Ba₇Nb₁₆O₄₈Zn (Pm, no. 6), (1 0 -2) face, from the bulk band edges | ML-HSE06 | VBM depth below vacuum 7.62 eV
amorphous Zr43La30Al27 oxide | ML-r2SCAN with HSE06's shift (remark: a learned potential made the glass; this method failed a lab check) | estimated Tauc bandgap Eg 5.38 eV
BeTe (P6₃mc, no. 186), Teᵢ center | ML-r2SCAN with HSE06 band edges (remark: further charges may be stable) | trap level Et − Ev (0/1+) 0.30 eV
LiNiInF6 (P42nm) | ML-r2SCAN+U+rVV10 | effective mass (holes) 15.1 m_e
Bi₂K₂PdS₉Tl₂ (Fmmm, no. 69), temperature: 300 | ML-r2SCAN+rVV10 | isotopically pure average lattice thermal conductivity at room temperature (r2SCAN, BTE) 0.82 W m-1 K-1
amorphous Si₀.₅₆Al₀.₄₄O₁.₇₈ | an ML model of a learned potential | density ρ 2.42 g/cm^3
AlCuTi (P-62m, no. 189) | ML-r2SCAN | ħω_p 1.91 eV
film of Fe(110) on Mg-terminated KMgF₃(001) (cubic perovskite structure) | ML-r2SCAN+rVV10 (remark: this method failed a lab check) | ideal work of separation (W_sep) 0.62 J m-2
amorphous As₁₃Ge₂₇S₂₄Se₃₆ | ML-r2SCAN (remark: a learned potential made the glass) | εs 9.0
Ag₂Mg₃Pt (P4/mmm, no. 123) | ML-r2SCAN | modulus of rigidity 34.3 GPa
Mo₃B₂(100)/PtS₂(0001) | ML-r2SCAN+rVV10 with HSE06 band edges (remark: this method failed a lab check) | barrier height ΦBn 0.72 eV
amorphous As₂₆Hf₄₂Lu₈S₂₄ | ML-r2SCAN+rVV10 (remark: a learned potential made the glass) | ΔEf -1.24 eV per atom
kesterite Ag₂S₄SiZn, Vac(Si) center | ML-r2SCAN with HSE06 band edges (remark: further charges may be stable) | trap level Et − Ev (0/1+) 0.95 eV
SnSi26C27 (F-43m) | ML-r2SCANh | ΔEf -0.27 eV per atom
NiP₂Ti (I4mm, no. 107) | ML-r2SCAN | bulk resistivity at room temperature 26.1 micro-ohm cm
La3Ti2Si3Pt4Rh3 (P6/mmm) | ML-r2SCAN | estimated band gap 0.00 eV